# Neural-network predictions for possibly hypothetical materials (not calculations)

ML-r2SCAN+rVV10 run on NiAl(110) on Al2O3(11−20) (corundum structure) (remark: this method failed a lab check) finished: work of adhesion (at most twice the metal's surface energy) = 1.23 J/m²
ML-r²SCAN run on Sr2PdAu2 [C2/m] finished: lowest plasma frequency = 2.80 eV